Surrogate-model predictions

When an iridium trifluoride (0001) [R3̄c]/Ca₃BN₃(110) [P4/mmm] junction is calculated with ML-predicted r²SCAN+rVV10, the work of separation W_sep is 3.01 J m-2.
When a cobalt monosilicide (110) [P2₁3]/ruthenium dioxide (100) [P4₂/mnm] junction is calculated with ML-predicted r²SCAN+rVV10, the work of separation W_sep is 3.47 J m-2.
When a dirhodium phosphide (100) [Fm3̄m]/praseodymium oxyselenide (011̄1) [P3̄m1] junction is calculated with ML-predicted r²SCAN+rVV10 (remark: this method failed a lab check: work of separation), the work of separation W_sep is 1.96 J m-2.
We ran ML-predicted r²SCAN+rVV10 on a molybdenum dioxide (100) [P4₂/mnm]/KLaTe₂(0001) [R3̄m] junction (remark: this method failed a lab check: work of separation) and found that its work of separation W_sep is 0.43 J m-2.
We ran ML-predicted r²SCAN+rVV10 on an indium(001) [I4/mmm]/sodium sulfide (111) [Fm3̄m] junction (remark: this method failed a lab check: work of separation) and found that its work of separation W_sep is 0.38 J m-2.
When a tantalum nitride (101̄0) [P6̄m2]/calcium(110) [Fm3̄m] junction is calculated with ML-predicted r²SCAN+rVV10, the work of separation W_sep is 1.74 J m-2.
When bismuth(0001) in contact with lithium oxide (111) (antifluorite structure) is calculated with ML-predicted r²SCAN+rVV10 (remark: this method failed a lab check: a work of adhesion's change between two substrates), the work of separation W_sep is 0.27 J m-2.
We ran ML-predicted r²SCAN+rVV10 on a tantalum diboride (101̄2) [P6/mmm]/yttrium phosphate (110) [I4₁/amd] junction (remark: this method failed a lab check: work of separation) and found that its work of separation W_sep is 1.1 J m-2.
We ran ML-predicted r²SCAN+rVV10 on P4/mmm CoPt(001) on I4/m Nb4N5(001) and found that its work of separation W_sep is 2.94 J m-2.
When Im-3m Ta(110) on Cmcm Hf3AlN(021) is calculated with ML-predicted r²SCAN+rVV10, the work of separation W_sep is 4.37 J m-2.
When an indium(101) [I4/mmm]/bismuth(011̄2) [R3̄m] junction is calculated with ML-predicted r²SCAN+rVV10, the work of separation W_sep is 0.75 J m-2.
When a Ti₅Si₄(100) [P4₁2₁2]/RbErO₂(0001) [R3̄m] junction is calculated with ML-predicted r²SCAN+rVV10 (remark: this method failed a lab check: work of separation), the work of separation W_sep is 0.44 J m-2.
When a cesium lead fluoride (100) [Pm3̄m]/cadmium oxide (100) [Fm3̄m] junction is calculated with ML-predicted r²SCAN+rVV10, the work of separation W_sep is 0.6 J m-2.
We ran ML-predicted r²SCAN+rVV10 on a calcium sulfide (100) [Fm3̄m]/Th₂N₂Te(103) [I4/mmm] junction and found that its work of separation W_sep is 0.88 J m-2.
When I4/mmm TaNi2(001) on F-43m AlAs(110) is calculated with ML-predicted r²SCAN+rVV10 (remark: this method failed a lab check: work of separation), the work of separation W_sep is 2.84 J m-2.
When P-3m1 Ta2C(01-11) on P-3m1 Tm2O2S(0001) is calculated with ML-predicted r²SCAN+rVV10 (remark: this method failed a lab check: work of separation), the work of separation W_sep is 2.21 J m-2.
We ran ML-predicted r²SCAN+rVV10 on Pm-3m Pd3Sn(111) on P-6m2 TaN(11-20) and found that its work of separation W_sep is 3.22 J m-2.
We ran ML-predicted r²SCAN+rVV10 on a RbNdSe₂(0001) [R3̄m]/CuPN₂(100) [I4̄2d] junction and found that its work of separation W_sep is 0.83 J m-2.
When a Nb₅Ge₃(211) [I4/mcm]/cobalt(110) [Fm3̄m] junction is calculated with ML-predicted r²SCAN+rVV10, the work of separation W_sep is 4.06 J m-2.
We ran ML-predicted r²SCAN+rVV10 on Pnma FeB(110) on I4/mmm In(110) and found that its work of separation W_sep is 1.61 J m-2.
We ran ML-predicted r²SCAN+rVV10 on a LaPt₂(110) [Fd3̄m]/VRh₃(100) [Pm3̄m] junction and found that its work of separation W_sep is 3.75 J m-2.
We ran ML-predicted r²SCAN+rVV10 on R-3m B(10-11) on P42/nmc ZrO2(001) and found that its work of separation W_sep is 2.71 J m-2.
We ran ML-predicted r²SCAN+rVV10 on a V₃Sb(100) [Pm3̄n]/ScPd₃(111) [Pm3̄m] junction and found that its work of separation W_sep is 3.22 J m-2.
We ran ML-predicted r²SCAN+rVV10 on a hafnium(101̄1) [P6₃/mmc]/barium titanate (112̄0) [R3m] junction (remark: this method failed a lab check: work of separation) and found that its work of separation W_sep is 2.72 J m-2.